Q: What does an ML model of the study of adsorption in HSE06 (starting from r²SCAN's structures) give for the orthorhombic Hf4GaC2 (130) surface [Cmcm, orthorhombic]?
A: The adsorption energy of OH by HSE06 is -2.38 eV.

Task: estimate the ML-RPBE result for the orthorhombic Y5Pt2Sb (111) surface [Fmm2, orthorhombic].
Answer: adsorption energy of CO by RPBE -2.13 eV

Q: What does ML-RPBE give for the tetragonal GdNiGa (101) surface [P4/nmm, tetragonal]?
A: The adsorption energy of C by RPBE is 1.99 eV.

Task: estimate the ML-RPBE result for the orthorhombic Pt6Ge3Ti (010) surface [Amm2, orthorhombic].
Answer: adsorption energy of O by RPBE 0.95 eV

Task: estimate the ML model of the study of adsorption in HSE06 (starting from r²SCAN's structures) result for the orthorhombic Pd3Te2 (111) surface [Pmn2_1, orthorhombic].
Answer: adsorption energy of H by HSE06 -0.08 eV

Task: estimate the ML-r2SCAN result for the orthorhombic BaPdIn2 (021) surface [Cmcm, orthorhombic].
Answer: adsorption energy of CO by r2SCAN -0.97 eV

Q: What does ML-r2SCAN give for the tetragonal YRu2Cu2 (001) surface [I4/mmm, tetragonal]?
A: The adsorption energy of H2O by r2SCAN is -0.77 eV.

Task: estimate the ML-RPBE result for the orthorhombic TaPtCu (101) surface [Imm2, orthorhombic].
Answer: adsorption energy of H by RPBE -0.49 eV

Task: estimate the ML model of the study of adsorption in HSE06+D4 (starting from r²SCAN+rVV10's structures) result for the tetragonal ordered LiGa0.5In0.5S2 (100) surface [I-4, tetragonal].
Answer: adsorption energy of CO by HSE06+D4 -0.55 eV

Task: estimate the ML-RPBE result for the (102) surface of LaMo5O8 [P21/c].
Answer: adsorption energy of H by RPBE -0.59 eV

Task: estimate the ML-r2SCAN result for the orthorhombic Sc5CSe2 (010) surface [Pbam, orthorhombic].
Answer: adsorption energy of H by r2SCAN -1.27 eV

Q: What does ML-RPBE give for the cubic KRbZr2W2O7 (111) surface [Fm-3m, cubic]?
A: The adsorption energy of COOH by RPBE is -1.51 eV.

Q: What does ML-RPBE give for the orthorhombic Sc4ZnGa3 (001) surface [Pmm2, orthorhombic]?
A: The adsorption energy of O by RPBE is -1.72 eV.

Task: estimate the ML-r2SCAN result for the (102) surface of AgZn2GaTe4 [I-42m].
Answer: adsorption energy of H2O by r2SCAN -0.88 eV

Q: What does ML-r2SCAN give for the hexagonal ErPtPd (11-21) surface [P-62m, hexagonal]?
A: The adsorption energy of CO by r2SCAN is -1.73 eV.

Task: estimate the ML model of the study of adsorption in HSE06+D4 (starting from r²SCAN's structures) result for the cubic Ba2NiUO6 (110) surface [Fm-3m, cubic].
Answer: adsorption energy of H by HSE06+D4 -0.93 eV

Task: estimate the ML model of the study of adsorption in HSE06+D4 (starting from r²SCAN's structures) result for a (001) slab of tetragonal LiInTe2 (lithium indium ditelluride) [I-42d, tetragonal].
Answer: adsorption energy of CO by HSE06+D4 -0.24 eV

Q: What does an ML model of the study of adsorption in HSE06 (starting from r²SCAN's structures) give for the tetragonal Mg5Mn2Al5 (102) surface [P4/mmm, tetragonal]?
A: The adsorption energy of H by HSE06 is -0.42 eV.

Q: What does ML-RPBE give for the cubic LaIrSb (100) surface [F-43m, cubic]?
A: The adsorption energy of OOH by RPBE is 2.80 eV.

Q: What does ML-RPBE give for the hexagonal Nd5Pt3 (11-22) surface [P6_3/mcm, hexagonal]?
A: The adsorption energy of OOH by RPBE is 1.44 eV.

Task: estimate the ML-RPBE result for the hexagonal Y3Pt8Sc19 (0001) surface [P6_3/mmc, hexagonal].
Answer: adsorption energy of H by RPBE -0.97 eV

Q: What does an ML model of the study of adsorption in HSE06 (starting from r²SCAN's structures) give for the (101) surface of RuPd5Sb [P4/mmm]?
A: The adsorption energy of O by HSE06 is 0.45 eV.

Q: What does an ML model of the study of adsorption in HSE06 (starting from r²SCAN+rVV10's structures) give for the monoclinic Ca8Y7Bi8GaSe32 (111) surface [Cm, monoclinic]?
A: The adsorption energy of S by HSE06 is -0.21 eV.

Task: estimate the ML-RPBE result for the hexagonal Ir3Sn (10-10) surface [P6_3/mmc, hexagonal].
Answer: adsorption energy of OH by RPBE 0.55 eV